Learned estimates of DFT results.

ML-r2SCAN gives Si0.8La0.08Al0.08Sr0.04O1.88 glass (remark: a learned potential made the glass) a formation energy of -3.02 eV/atom.
ML-HSE06 predicts that Nb3O13Pd3Si (I41md) has an estimated E_gap of 0.00 eV.
ML-r2SCAN predicts that Si0.76Sr0.19Ta0.05O1.835 glass (remark: a learned potential made the glass) has an estimated gap with tail states of 4.21 eV.
ML-HSE06 predicts that substitutional Br on the S site (Br(S)) in iridium disulfide (Pnma) (remark: further charges may be stable) has a (+1/0) CTL above the VBM of 1.07 eV.
ML-r2SCAN predicts that Ga2LaN3 (I4/m) has a bulk modulus of 151 GPa.
ML-r2SCAN+rVV10 with HSE06 band edges gives N on Te's site in Ag2CdSiTe2Se2 (C2) (remark: further charges may be stable) a (0/−1) CTL above the VBM of 0.05 eV.
an ML model of the study of a defect (r2SCAN+rVV10, against HSE06's band edges) predicts that Si on Sb's site in GaAlSb2 (P-4m2) (remark: further charges may be stable) has a defect formation energy E_f (EF at midgap, most favorable chemical potentials) of 0.36 eV.
ML-r2SCAN with HSE06's shift predicts that Ge24Se76 glass (remark: a learned potential made the glass; this method failed a lab check) has an estimated Tauc gap energy ET of 1.75 eV.
ML-r2SCAN gives the NbSn2/Cd2SeTe(001) interface an interfacial energy of 0.69 J m-2.
ML-r2SCAN+rVV10 predicts that an Au(111) coating on Zr-terminated Zr2SnC(0001) (remark: this method failed a lab check) has an interface separation energy of 4.19 J m-2.
ML-r2SCAN and r2SCAN+rVV10 gives cesium hexachloroplatinate (Fm-3m) an εs of 4.78.
ML-r2SCAN+rVV10 with HSE06 band edges gives substitutional Li on the Mg site (Li(Mg)) in As2Ca2Mg (Cmc21) (remark: further charges may be stable) a (0/−1) CTL above the VBM of 0.05 eV.